Estimated by a model fitted to DFT

ML-predicted HSE06 predicts that a complex of N at an O site and Se replacing an O atom in monoclinic HfO2 has a binding energy (positive if they attract) (between neutral defects) of 0.7 eV.
surrogate HSE06 gives an extra Cu atom between lattice sites adjacent to the Nb-on-Zr substitution in monoclinic ZrO2 (P21/c) (remark: shallow levels aren't counted) a +2/+1 ionization level above the VBM of 3.52 eV.
ML-HSE06 predicts that a nearest-neighbor pair of a Cl interstitial and a Sc_Ga substitution in zinc-blende GaP (remark: shallow levels aren't counted) has an energy of the 0/-1 transition above the valence band top of 1.13 eV.
estimated HSE06 predicts that the Ca_Ga-Mg_Ga complex in β-Ga2O3 (C2/m) has a stabilization energy of the pair in Ca_Ga(0) + Mg_Ga(0) → Ca_Ga–Mg_Ga(0) of 0.55 eV.
estimated HSE06 gives the Ti_Zn-W_Zn pair in crystalline InGaZnO4, with Ga and Zn ordered in rows a binding energy of the complex formed via Ti_Zn(+2) + W_Zn(+1) + e⁻ → Ti_Zn–W_Zn(+2) of -0.22 eV.
surrogate r2SCAN predicts that vacancy-mediated titanium diffusion in ZnTe (F-43m) (zinc-blende, on Zn's site, paired with a vacancy of Zn, charge 0) has a diffusion barrier of 1.4 eV.
ML-estimated HSE06 predicts that Ga on Si's site next to Lu on Ge's site in zinc-blende SiGe (an ordered alloy) has a binding energy of the complex formed via Ga_Si(-1) + Lu_Ge(0) → Ga_Si–Lu_Ge(-1) of 0.22 eV.
estimated HSE06 predicts that C_Si–V_Si pair, q = 0 in Si (diamond-cubic) has a migration enthalpy of 2.51 eV.
ML-r2SCAN predicts that interstitial Ar atoms in the 0 charge state in AlN (wurtzite) has a kinetic barrier to long-range diffusion of 0.89 eV.
ML-predicted HSE06 predicts that a complex of one Y atom in place of a host Hf atom and Be substituting for Zr at nearest-neighbour separation in Hf0.5Zr0.5O2 in hafnia's polar orthorhombic form, with Hf and Zr in alternate (001) planes has a binding energy of the neutral pair of 1.45 eV.
ML-HSE06 predicts that Ta_i(+3) in Al2O3 (C2/m) (θ-phase) has a migration enthalpy of 1.67 eV.
ML-HSE06 gives the nearest-neighbour configuration of Zn at a site normally held by Sn and one Be atom in place of a host Sn atom in rutile SnO2 (P42/mnm) a defect-pair binding energy for Be_Sn(0) + Zn_Sn(0) → Be_Sn–Zn_Sn(0) of 1.62 eV.
ML-predicted HSE06 gives the F-on-O substitution with a single Mg atom replacing Ge as its nearest neighbour in rutile GeO2 a binding energy when E_F lies at the valence band's top of 0.71 eV.
ML-HSE06 gives Fe(Si) diffusing via V(Si) in the +1 charge state in SiC (4H) an activation energy for migration of 5.44 eV.
ML-HSE06 predicts that a Mg atom occupying a Hf site next to Ti substituting for Si in hafnon, HfSiO4 has a defect-pair binding energy for Mg_Hf(-2) + Ti_Si(-1) → Mg_Hf–Ti_Si(-3) of -0.57 eV.
ML-HSE06 predicts that the K_Ga-Mg_In complex in In0.5Ga0.5As, with In and Ga in alternate (001) planes (the real alloy is mostly random) has a binding energy (positive if they attract) (K_Ga(0) + Mg_In(-1) → K_Ga–Mg_In(-1)) of 0.24 eV.
surrogate r2SCAN predicts that interstitial Ge diffusion in ZrSiO4 (I41/amd) (zircon-type, charge +4) has a migration enthalpy of 1.23 eV.
ML-HSE06 gives the Al_Ge-In_Ge complex in diamond-cubic Ge a binding energy of the -1 complex of -0.27 eV.
ML-estimated HSE06 predicts that Nb_int [+5] in CaF2 (Fm-3m) (fluorite-type) has a migration barrier of 3.03 eV.
ML-predicted r2SCAN gives the interstitial O atom in the -2 charge state in wurtzite GaN a migration barrier of 1.65 eV.
ML-HSE06 gives the Sn-on-Ga substitution in the first coordination shell of Nb at a site normally held by Ga in zinc-blende GaAs a binding energy with the Fermi level at the valence band's top of -0.55 eV.
ML-predicted HSE06 gives Au on interstitial sites carrying total charge -1 in bulk 2H-WSe2 a migration energy of 1.25 eV.
estimated HSE06 gives Ba in interstitial configuration in charge state +2 in LiTaO3 (rhombohedral) a kinetic barrier to long-range diffusion of 2.36 eV.
ML-predicted HSE06 predicts that Ge on Si's site next to interstitial Cr in α-quartz SiO2 has a binding energy of the -1 complex of 1.1 eV.